At the ML-r²SCAN level, tetragonal Cr₅Ni₃(103) (space group No. 123) shows an electron work function of 4.45 eV.
At the ML-r²SCAN level, tetragonal Sc₃Pt₄(100) (space group No. 139) shows an electron work function of 3.93 eV.
According to ML-r²SCAN, tetragonal Tm₂MgSn₂(301) (space group No. 127) has an electron work function of 3.84 eV.
According to ML-r²SCAN, the (110) surface of Co2Fe21Ga6 (space group Fm-3m) has an electron work function of 4.62 eV.
At the ML-r²SCAN level, tetragonal SrRhPdAgPb(100) (space group No. 129) shows an electron work function of 3.67 eV.
At the ML-r²SCAN level, the (110) surface of Ni3CoSe4 (space group P-43m) shows an electron work function of 5.26 eV.
At the ML-r²SCAN level, monoclinic Zr₃VTe₈(201) (space group No. 12) shows an electron work function of 5.19 eV.
According to ML-r²SCAN+rVV10, trigonal Mg₂NbN₂(0001) (space group No. 164) has an electron work function of 4.17 eV.
At the ML-GGA-PBEsol level, the (211) surface of Li4Co4RuPd (space group P2/m) shows an electron work function of 3.36 eV.
At the ML-r²SCAN level, cubic MnIr₃(310) (space group No. 221) shows an electron work function of 4.86 eV.
According to ML-r²SCAN, orthorhombic Ag₂ZnPd(013) (space group No. 25) has an electron work function of 4.50 eV.
According to ML-r²SCAN, monoclinic U₃N₅(112) (space group No. 14) has an electron work function of 3.74 eV.
According to ML-r²SCAN, orthorhombic Y₃Co₂Al₉(100) (space group No. 71) has an electron work function of 4.13 eV.
At the ML-r²SCAN+rVV10 level, the (001) surface of TaH3 (space group C2/m) shows an electron work function of 4.28 eV.
According to ML-r²SCAN+rVV10, tetragonal ZrZnAl₂(101) (space group No. 123) has an electron work function of 4.11 eV.
According to ML-r²SCAN+rVV10, monoclinic Fe₃In₂Ge(201) (space group No. 12) has an electron work function of 4.40 eV.